{"compound": "Ba3RhB2", "space_group": "Cc", "method": "ML-DFT (r2SCAN)", "E_coh [eV atom⁻¹]": 4.36}
{"compound": "B22Li26F4I2N4O2", "space_group": "P-1", "method": "ML-r²SCAN+rVV10", "E_coh [eV atom⁻¹]": 4.52}
{"compound": "Si2Bi4TeP2O14", "space_group": "Pccm", "method": "ML-r²SCAN+rVV10", "E_coh [eV atom⁻¹]": 5.06}
{"compound": "LaMgIn4", "space_group": "Immm", "method": "ML-DFT (r2SCAN)", "E_coh [eV atom⁻¹]": 2.94}
{"compound": "Rb2Sc2ZrTe6", "space_group": "C2/m", "method": "ML-r²SCAN+rVV10", "E_coh [eV atom⁻¹]": 4.17}
{"compound": "Ta2GeSi3", "space_group": "P4/nmm", "method": "ML-DFT (r2SCAN)", "E_coh [eV atom⁻¹]": 5.99}
{"compound": "KBe2SbCl8", "space_group": "R-3", "method": "ML-r²SCAN+rVV10", "E_coh [eV atom⁻¹]": 3.41}
{"compound": "S18H16F4N2", "space_group": "P31m", "method": "ML-r²SCAN+rVV10", "E_coh [eV atom⁻¹]": 3.11}
{"compound": "Sr4Ni7Ir", "space_group": "P-1", "method": "ML-DFT (r2SCAN)", "E_coh [eV atom⁻¹]": 3.91}
{"compound": "BeSiSb2", "space_group": "Pna21", "method": "ML-r²SCAN+rVV10", "E_coh [eV atom⁻¹]": 3.57}
{"compound": "Zn3Cd9O16", "space_group": "R3m", "method": "ML-DFT (r2SCAN)", "E_coh [eV atom⁻¹]": 3.16}
{"compound": "TcAsS", "space_group": "Pmn21", "method": "ML-DFT (r2SCAN)", "E_coh [eV atom⁻¹]": 4.59}
{"compound": "Ag2Hg2Ge2Pd2O11", "space_group": "Pc", "method": "ML-r²SCAN+rVV10", "E_coh [eV atom⁻¹]": 3.86}
{"compound": "FeCa2", "space_group": "P4/nmm", "method": "ML-DFT (r2SCAN)", "E_coh [eV atom⁻¹]": 2.80}
{"compound": "Ta2Ru", "space_group": "I4/mmm", "method": "ML-DFT (r2SCAN)", "E_coh [eV atom⁻¹]": 7.70}
{"compound": "Y4PdGa3", "space_group": "Imma", "method": "ML-DFT (r2SCAN)", "E_coh [eV atom⁻¹]": 4.36}
{"compound": "Sr2O2BrCl", "space_group": "P4mm", "method": "ML-r²SCAN+rVV10", "E_coh [eV atom⁻¹]": 4.66}
{"compound": "Tl5YS4", "space_group": "C2/m", "method": "ML-r²SCAN+rVV10", "E_coh [eV atom⁻¹]": 3.75}
{"compound": "Sr5Ca3Se8", "space_group": "R-3m", "method": "ML-r²SCAN+rVV10", "E_coh [eV atom⁻¹]": 4.73}
{"compound": "Zr8Ga4Ni15Ag3", "space_group": "P42/mmc", "method": "ML-DFT (r2SCAN)", "E_coh [eV atom⁻¹]": 4.92}
{"compound": "Ni3SnC", "space_group": "Pm-3m", "method": "ML-DFT (r2SCAN)", "E_coh [eV atom⁻¹]": 4.87}
{"compound": "N12H12O7", "space_group": "P-1", "method": "ML-r²SCAN+rVV10", "E_coh [eV atom⁻¹]": 3.69}
{"compound": "In2TeSO6F2", "space_group": "Pn-3m", "method": "ML-r²SCAN+rVV10", "E_coh [eV atom⁻¹]": 4.03}
{"compound": "Cd4Zn3Si3O12Te", "space_group": "P-43n", "method": "ML-DFT (r2SCAN)", "E_coh [eV atom⁻¹]": 4.54}
{"compound": "ZrNb2Al4", "space_group": "C2/m", "method": "ML-DFT (r2SCAN)", "E_coh [eV atom⁻¹]": 5.15}
{"compound": "Sr3Cl3Te2", "space_group": "Amm2", "method": "ML-DFT (r2SCAN)", "E_coh [eV atom⁻¹]": 4.02}
{"compound": "BaTaNb2CoAs2S7", "space_group": "I-4m2", "method": "ML-DFT (r2SCAN)", "E_coh [eV atom⁻¹]": 4.88}
{"compound": "Rb6Zr2PdI12Br6", "space_group": "P-6m2", "method": "ML-r²SCAN+rVV10", "E_coh [eV atom⁻¹]": 3.13}
{"compound": "Zn4W3Se2S13", "space_group": "P21", "method": "ML-r²SCAN+rVV10", "E_coh [eV atom⁻¹]": 4.13}
{"compound": "HfV2Ru2Rh2", "space_group": "I4/mmm", "method": "ML-DFT (r2SCAN)", "E_coh [eV atom⁻¹]": 6.05}
{"compound": "Mg9Mn2Ge8", "space_group": "Pnma", "method": "ML-DFT (r2SCAN)", "E_coh [eV atom⁻¹]": 2.97}
{"compound": "La6HfNbAl6Ge4", "space_group": "P-62m", "method": "ML-r²SCAN+rVV10", "E_coh [eV atom⁻¹]": 4.97}